Neural-network predictions for possibly hypothetical materials (not calculations).

ML-r²SCAN+rVV10 with HSE06 band edges run on I4/mmm Pa(110)/F-43m Li2AgSb(100) (remark: this method failed a lab check) finished: electron barrier = 0.77 eV